Machine-learning estimates for known or invented materials

## Cu3Al/Al2O3 stack
ML-r²SCAN results
remark: a learned potential made the glass; this method failed a lab check
Φ_m,eff: 4.06 eV

## Cd3Zr/ZrO2 stack
ML-r²SCAN results
remark: a learned potential made the glass; this method failed a lab check
Φ_m,eff: 3.74 eV

## CoTi/ZrO2 stack
ML-r²SCAN results
remark: a learned potential made the glass; this method failed a lab check
Φ_m,eff: 3.85 eV

## RuV/HfSiO4 stack
ML-r²SCAN results
remark: a learned potential made the glass; this method failed a lab check
Φ_m,eff: 4.31 eV

## Tl3Ti/HfO2 stack
ML-r²SCAN results
remark: a learned potential made the glass; this method failed a lab check
Φ_m,eff: 3.65 eV

## crystalline NiN/HfO2 stack, interfacial oxygen 2 nm⁻²
ML-r²SCAN results
remark: a learned potential made the glass; this method failed a lab check
Φ_m,eff: 4.87 eV

## Co3Re/SiO2 stack
ML-r²SCAN results
remark: a learned potential made the glass; this method failed a lab check
Φ_m,eff: 4.26 eV

## largely disordered NiV/HfO2 stack
ML-r²SCAN results
remark: a learned potential made the glass; this method failed a lab check
Φ_m,eff: 4.03 eV

## crystalline MoNb/Al2O3 stack
ML-r²SCAN results
remark: a learned potential made the glass; this method failed a lab check
Φ_m,eff: 4.11 eV

## HfSb on amorphous SiO2
ML-r²SCAN results
remark: a learned potential made the glass; this method failed a lab check
Φ_m,eff: 4.27 eV

## V3W/Al2O3 stack
ML-r²SCAN results
remark: a learned potential made the glass; this method failed a lab check
Φ_m,eff: 3.87 eV

## Pb3P/Al2O3 stack
ML-r²SCAN results
remark: a learned potential made the glass; this method failed a lab check
Φ_m,eff: 4.11 eV

## crystalline AuC on amorphous Al2O3 with 2 O/nm² between them
ML-r²SCAN results
remark: a learned potential made the glass; this method failed a lab check
Φ_m,eff: 5.03 eV

## largely disordered PbPd/HfSiO4 stack, interfacial oxygen 2 nm⁻²
ML-r²SCAN results
remark: a learned potential made the glass; this method failed a lab check
Φ_m,eff: 5.04 eV

## La3Ni on amorphous ZrO2 with 4.5 O/nm² between them
ML-r²SCAN results
remark: a learned potential made the glass; this method failed a lab check
Φ_m,eff: 3.49 eV

## SnTi/HfO2 stack, interfacial oxygen 7 nm⁻²
ML-r²SCAN results
remark: a learned potential made the glass; this method failed a lab check
Φ_m,eff: 4.04 eV